A fitted model's guesses for possibly hypothetical materials:

Within ML-r2SCAN meta-GGA, IrPb4 (space group P2/c, monoclinic) is found to have an imaginary part of the dielectric constant due to interband transitions at 0.75 eV of 53. Within ML-r²SCAN+rVV10, Fm-3m NaBr(110) on F-43m AlAs(111)A is found to have a shortest interatomic distance across the interface of 2.57 angstrom.